## La₃Mo₂Se₁₀ (C2/m, #12)
ML-r2SCAN+U results
remark: without LO-TO splitting
highest zone-center phonon: 279 cm-1

## Sr₁₅Cu₈PdO₂₄ (C2, #5)
ML-r2SCAN+U results
shear modulus: 57 GPa

## Ag(100)/single-layer InSe
ML-r2SCAN+rVV10 results
unrelaxed work of separation: 0.60 J/m²

## Li12Mg3Ti2Zr7N18 (Cm), neutral N vacancy, N-rich
ML-r2SCAN meta-GGA results
formation energy: 3.84 eV

## La₃Zr₂Ge₄N₁₁ (P4bm, #100), (110)-oriented surface
ML-r2SCAN meta-GGA results
ionization potential: 3.47 eV

## crystalline HfYC2 on amorphous ZrO2 with 2 O/nm² between them
ML-r2SCAN meta-GGA results
remark: a learned potential made the glass
unrelaxed work of separation: 4.50 J/m²

## X1-lutetium orthosilicate, at 300 K
ML-r2SCAN meta-GGA results
isotopically pure lattice thermal conductivity: 3.3 W/(m K)

## Ga₄FeO₃ (Cmmm, #65), (131)-oriented surface
ML-r2SCAN meta-GGA results
surface energy: 0.53 J/m2